Estimated by a model fitted to DFT

[estimated r2SCAN+rVV10] cubic lanthanum monosulfide (100)/tetragonal Ti5Te4(110) interface: ideal work of separation (W_sep) = 0.8 J/m2
[estimated r2SCAN+rVV10] C49 zirconium disilicide (021)/rhombohedral barium hexafluorostannate (11-20) interface (remark: this method failed a lab check: work of separation): ideal work of separation (W_sep) = 0.6 J/m2
[estimated r2SCAN+rVV10] cubic hafnium carbide (100)/B2 HoRh(110) interface: ideal work of separation (W_sep) = 2.5 J/m2
[estimated r2SCAN+rVV10] monoclinic Ir4Si5(001)/cubic V3Sn(111) interface: ideal work of separation (W_sep) = 4.5 J/m2
[estimated r2SCAN+rVV10] cubic LaPt2(100)/cubic gallium phosphide (110) interface (remark: this method failed a lab check: work of separation): ideal work of separation (W_sep) = 1.9 J/m2
[estimated r2SCAN+rVV10] tetragonal MnIr(110)/monoclinic zinc pyrovanadate (111) interface (remark: this method failed a lab check: work of separation): ideal work of separation (W_sep) = 2.1 J/m2
[estimated r2SCAN+rVV10] hexagonal tantalum diboride (0001)/rutile iridium oxide (101) interface: ideal work of separation (W_sep) = 5.7 J/m2
[estimated r2SCAN+rVV10] rhombohedral Ba3W2O9(01-12)/cubic barium stannate (110) interface: ideal work of separation (W_sep) = 1.2 J/m2